Neural-network predictions for real and hypothetical materials (not first-principles results):

[ML-r2SCAN+rVV10] amorphous Al86Ni8Zr6 oxide (remark: a learned potential made the glass): mass density ρm = 3.5 g/cc
[ML-r2SCAN with HSE06's shift] non-crystalline W36As6Se58 (remark: a learned potential made the glass; this method failed a lab check): estimated Eg (Tauc) = 1.9 eV
[ML-r2SCAN meta-GGA] SmGe2Pt4Pb2 (P-6m2): compression modulus = 119 GPa
[ML-r2SCAN+rVV10] La4YOP4(100) slab (I4/m): E_surf = 0.9 J m-2
[ML-r2SCAN with HSE06 band edges] ZrSnO3 (Pca21), H on O's site (remark: further charges may be stable): (+/0) donor level above the valence band = 2.2 eV
[ML-r2SCAN meta-GGA] Pd3Re gate on a-SiO2 (remark: a learned potential made the glass; this method failed a lab check): effective gate work function φm,eff = 4.5 eV
[ML-r2SCAN with HSE06 band edges] RuGa on GaN(10-10) (remark: this method failed a lab check): Schottky barrier to the conduction band = 1.3 eV
[ML-r2SCAN+rVV10] SrZrGeO5 (C2/c): hole mass = 2.5 m0
[ML-HSE06+SOC] Si/In0.4375Ga0.5625P on Ge(001) (remark: this method failed a lab check): conduction-band offset (In0.4375Ga0.5625P minus Si) = 0.8 eV
[ML-HSE06 hybrid DFT] AgYPbSe4 (I-4): high-frequency dielectric constant = 9
[ML-r2SCAN with HSE06 band edges] Cu2HgSiTe2S2 (C2), Mg on Cu's site (remark: further charges may be stable): (+/0) donor level above the valence band = 1.0 eV
[ML-r2SCAN+rVV10] Cs6TlGaSb4 (I222): rigidity modulus = 6 GPa
[ML-r2SCAN+rVV10 with HSE06 band edges] Sn(100) on a zinc blende-structured BP(110) substrate: Schottky barrier to the conduction band = 1.3 eV
[ML-r2SCAN meta-GGA] KCuPaTe3 (Cmcm): high-frequency dielectric constant = 7.4
[ML-r2SCAN with HSE06 band edges] PtTe contact on diamond(100) (remark: this method failed a lab check): Schottky barrier to the conduction band = 4.2 eV
[ML-HSE06 hybrid DFT] AgBiSe2 (P-3m1): E_form = -0.3 eV atom⁻¹